Formula  Space group  Functional  Result
BaLa2O4  Fd-3m  ML-r2SCAN, quasi-harmonic to first order  r2SCAN-calculated average linear thermal expansivity at T = 300 K 7 ppm/°C
Ca2C3 (calcium carbide)  I-43d, cubic  ML-r2SCAN, quasi-harmonic to first order  r2SCAN-calculated average linear thermal expansivity at T = 300 K 12 ppm/°C
W2Mo3Si3 (tungsten molybdenum silicide)  Ibam, orthorhombic  ML-r2SCAN, quasi-harmonic to first order  r2SCAN-calculated average linear thermal expansivity at T = 300 K 6 ppm/°C
CoSi64 (cobalt silicide)  I4/mmm, tetragonal  ML-r2SCAN  average linear thermal expansion coefficient at 300 K 4 ppm/°C
TaCr3  Immm  ML-r2SCAN, quasi-harmonic to first order  r2SCAN-calculated average linear thermal expansivity at T = 300 K 7 ppm/°C
BeZn16Cd3S20  P-1  ML-r2SCAN, quasi-harmonic to first order  r2SCAN-calculated average linear thermal expansivity at T = 300 K 7 ppm/°C
Zr-Ta-Ca compound Zr4TaCa4  I4/m, tetragonal  ML-r2SCAN, quasi-harmonic to first order  r2SCAN-calculated average linear thermal expansivity at T = 300 K 12 ppm/°C
W-Mn compound WMn  Pmma, orthorhombic  ML-r2SCAN, quasi-harmonic to first order  r2SCAN-calculated average linear thermal expansivity at T = 300 K 8 ppm/°C
LaTaN2 (lanthanum tantalum nitride)  R-3m, rhombohedral  ML-r2SCAN, quasi-harmonic to first order  r2SCAN-calculated average linear thermal expansivity at T = 300 K 8 ppm/°C
Y-Ga-Sn-Au compound Y3Ga5Sn3Au3  Cmcm, orthorhombic  ML-r2SCAN, quasi-harmonic to first order  r2SCAN-calculated average linear thermal expansivity at T = 300 K 16 ppm/°C
As2Te3  R-3m, rhombohedral  ML-r2SCAN+rVV10  average linear thermal expansion coefficient at 300 K 19 ppm/°C
ordered PbTe0.5S0.5  R-3m, rhombohedral  ML-r2SCAN, quasi-harmonic to first order  r2SCAN-calculated average linear thermal expansivity at T = 300 K 24 ppm/°C
KHgAs (potassium mercury arsenide)  P63/mmc, hexagonal  ML-r2SCAN, quasi-harmonic to first order  r2SCAN-calculated average linear thermal expansivity at T = 300 K 20 ppm/°C
Ca2PbZrO6 (calcium lead zirconium oxide)  R-3, rhombohedral  ML-r2SCAN  average linear thermal expansion coefficient at 300 K 8 ppm/°C
Co8Sc3Y6La2Si4C  P4/mmm, tetragonal  ML-r2SCAN  average linear thermal expansion coefficient at 300 K 10 ppm/°C
Hf2Fe3Si3B4  P-1  ML-r2SCAN, quasi-harmonic to first order  r2SCAN-calculated average linear thermal expansivity at T = 300 K 7 ppm/°C
Al3MoN4  P63/mmc  ML-r2SCAN, quasi-harmonic to first order  r2SCAN-calculated average linear thermal expansivity at T = 300 K 6 ppm/°C
Nb4W3  I4/mmm  ML-r2SCAN+rVV10, quasi-harmonic to first order  r2SCAN-calculated average linear thermal expansivity at T = 300 K 6 ppm/°C
LaPd3O6 (lanthanum palladium oxide)  Cmmm, orthorhombic  ML-r2SCAN, quasi-harmonic to first order  r2SCAN-calculated average linear thermal expansivity at T = 300 K 6 ppm/°C
Y3Au4Zn2  Amm2  ML-r2SCAN  average linear thermal expansion coefficient at 300 K 14 ppm/°C
CaCr2FeO4 (calcium chromium iron oxide)  P-1, triclinic  ML-r2SCAN, quasi-harmonic to first order  r2SCAN-calculated average linear thermal expansivity at T = 300 K 9 ppm/°C
UAl6Si4 (uranium aluminum silicide)  P4mm, tetragonal  ML-r2SCAN, quasi-harmonic to first order  r2SCAN-calculated average linear thermal expansivity at T = 300 K 12 ppm/°C
Mn2Cr21Co21B12Rh2  P3m1, trigonal  ML-r2SCAN, quasi-harmonic to first order  r2SCAN-calculated average linear thermal expansivity at T = 300 K 9 ppm/°C
Nb2PS  Pmm2, orthorhombic  ML-r2SCAN, quasi-harmonic to first order  r2SCAN-calculated average linear thermal expansivity at T = 300 K 7 ppm/°C
Ga2Se3O12  R-3, rhombohedral  ML-r2SCAN  average linear thermal expansion coefficient at 300 K 9 ppm/°C
SrAg2Ta2O7 (strontium silver tantalum oxide)  Immm, orthorhombic  ML-r2SCAN  average linear thermal expansion coefficient at 300 K 9 ppm/°C
ZnBeO2 (zinc beryllium oxide)  I-42d, tetragonal  ML-r2SCAN, quasi-harmonic to first order  r2SCAN-calculated average linear thermal expansivity at T = 300 K 5 ppm/°C
Zn3MoO5 (zinc molybdenum oxide)  Cmc21, orthorhombic  ML-r2SCAN+U  average linear thermal expansion coefficient at 300 K 5 ppm/°C
TaAg2SbO6  P4/m, tetragonal  ML-r2SCAN  average linear thermal expansion coefficient at 300 K 6 ppm/°C
In4As3N  P-43m  ML-r2SCAN  average linear thermal expansion coefficient at 300 K 6 ppm/°C
Cu4SiP8  C2221, orthorhombic  ML-r2SCAN  average linear thermal expansion coefficient at 300 K 10 ppm/°C
Sc2CaN (scandium calcium nitride)  Pmmn, orthorhombic  ML-r2SCAN, quasi-harmonic to first order  r2SCAN-calculated average linear thermal expansivity at T = 300 K 10 ppm/°C